Surrogate-model predictions

Fm-3m ZrB12(110) on a Pnma GdGaO3(100) substrate | surrogate r²SCAN+rVV10 (remark: this method failed a lab check: work of separation) | separation work 2.3 J/m2
Fm-3m YP(100) on a Pa-3 CuS2(100) substrate | surrogate r²SCAN+rVV10 | separation work 1 J/m2
P63/mmc Er(0001) on C2/c CaAl4O7(100) | surrogate r²SCAN+rVV10 (remark: this method failed a lab check: work of separation) | separation work 1.7 J/m2
Imm2 Cu2GeTe3(010) on a P6_3/mmc Zr(0001) substrate | surrogate r²SCAN+rVV10 | separation work 2.4 J/m2
P6_3/mmc Sr(0001) on a Fm-3m ZrN(100) substrate | surrogate r²SCAN+rVV10 | separation work 1 J/m2
Im-3m Mo(100) on a Fm-3m CsF(100) substrate | surrogate r²SCAN+rVV10 (remark: this method failed a lab check: work of separation) | separation work 0.5 J/m2
P-6m2 WC(10-11) on a P6_3/mmc Be(10-11) substrate | surrogate r²SCAN+rVV10 | separation work 4.3 J/m2
P6_3/mmc Zr(0001) on an I4_1/amd TaBO4(100) substrate | surrogate r²SCAN+rVV10 (remark: this method failed a lab check: work of separation) | separation work 3 J/m2
P2_13 PtAl(100) on a P-3m1 CaZn2P2(0001) substrate | surrogate r²SCAN+rVV10 (remark: this method failed a lab check: work of separation) | separation work 1.6 J/m2
Cmcm HfTe5(010) on a P6_3/mmc RhTe(10-11) substrate | surrogate r²SCAN+rVV10 | separation work 0.9 J/m2
Im-3m Li(110) on Fm-3m Au(111) | surrogate r²SCAN+rVV10 | separation work 2.4 J/m2
P6_3/mmc Tc(10-11) on a P-4m2 AlInP2(100) [zincblende (110)] substrate | surrogate r²SCAN+rVV10 (remark: this method failed a lab check: work of separation) | separation work 3.2 J/m2
Pnnm CrB4(101) on Pm-3m TmAu(100) | surrogate r²SCAN+rVV10 | separation work 3.4 J/m2
Pt(001) on ZrO2(111) (baddeleyite structure) | surrogate r²SCAN+rVV10 (remark: this method failed a lab check: a work of adhesion's change between two substrates) | ideal work of separation (W_sep) 1.3 J/m2
I-42d CuBSe2(101) on a P2_1/m HfS3(001) substrate | surrogate r²SCAN+rVV10 | separation work 0.5 J/m2
Cmcm ScSi(010) on a P4/mmm CoPt(101) substrate | surrogate r²SCAN+rVV10 | separation work 3 J/m2